Neural-network predictions for possibly hypothetical materials.

* bismuth oxybromide monolayer contacted by niobium carbide (100): ML-r2SCAN+rVV10 with HSE06 band edges (remark: this method failed a lab check) electron barrier -0.55 eV
* orthorhombic Ga3AlTe2Se12 (110) (space group Pmn21): ML-RPBE adsorption energy of H by RPBE 0.43 eV
* monoclinic ZrRuY2O6 (space group P21/c), at 300 K: ML-r2SCAN+U isotopically pure lattice thermal conductivity 4.1 W/(m K)
* monoclinic BiSb3S6 (space group Cm), S-on-Bi antisite defect (S_Bi): ML-r2SCAN+rVV10 with HSE06 band edges (remark: further charges may be stable) transition level above valence band (+1/0) 0.54 eV
* trigonal Cd2Lu2O (space group P-3m1): ML-r2SCAN+rVV10 formation energy -1.45 eV/atom
* Be2GeO4 (space group R-3), interstitial O: ML-HSE06 (remark: further charges may be stable) transition level above valence band (+1/0) 1.11 eV
* amorphous Sc0.5Zr0.5O1.5P0.17 on GaN: ML-r2SCAN with hybrid band edges (remark: a learned potential made the glass; this method failed a lab check) electron barrier 1.61 eV
* triclinic Nd6Si4S17 (space group P-1): ML-r2SCAN+rVV10 formation energy -1.72 eV/atom
* tetragonal AuTl2Al4Zr4S14 (105) (space group I4/mmm): ML-r²SCAN work function 4.92 eV
* orthorhombic YSbO3 (space group Pnma): ML-HSE06 estimated band gap 3.45 eV
* triclinic WTi2Cr3O16 (space group P-1): ML-HSE06 estimated band gap 3.09 eV
* palladium in molybdenum at 850 K: ML-r²SCAN free energy of segregation to grain boundaries -1.13 eV